Predictions of a model fitted to DFT for materials that may not exist

Task: estimate the ML-r²SCAN+rVV10 result for R3m InGaZnO4(11-20) on Pnma YF3(101) (remark: this method failed a lab check).
Answer: work of separation (WoS) 0.9 J m⁻²

Task: estimate the ML-r²SCAN with HSE06 band edges result for B on C's site in BaB2C2 in Cmce (in the growth that favours it most) (remark: further charges may be stable).
Answer: formation energy (EF = Eg/2) 2.0 eV

Q: What does ML-r2SCAN give for PdFeSb in F4̄3m?
A: The mean linear CTE at 300 K is 13 ×10⁻⁶ K⁻¹.

Task: estimate the ML model of the study of adsorption in HSE06 (starting from r²SCAN's structures) result for the (100) surface plane of GaScO₃ in Pna2₁.
Answer: HSE06 ΔE_ads(F) 0.4 eV